Estimates, from a fitted model

ML-estimated highest phonon frequency [meV]:
K2AlGe2 49
Mg2V1.8As0.2O7 120
Mg₂V₀.₁P₁.₉O₇ (C2/m, #12) 150
ZnSnH₂₄C₆Te₁₂Al₆ 310
Sr₆Br₄O₂ 34
K2NaAsO4 110
LiGa3Cl2O4 100
LiRb₃(WO₃)₂ 100
C2/m Ta4Fe3Al16 52
Hf₂O₂Br₃ 82
Sr₄F₆O 50
Zn₀.₉₈₂Cr₁.₉₂₆P₀.₀₈Al₀.₀₀₄O₄ 88
Na₃BiTe₃ 22
Pr₂Nb₂Ni₃As₂O₁₆ 110
Pr₆MnBr₁₀ 27
HgYb₂Se₄ 25
TiS₂O₁₂H₈ 390
YBiSe₂O 54
SMnN4P4 120
Nb0.81NiBi0.08Sb0.92 33
Mg₂Sc 35
As₀.₉₇Sn₀.₀₃ 33
NdTm₄Ga₃S₁₂ 48
Gd₃Te₂Na₃O₁₂ 91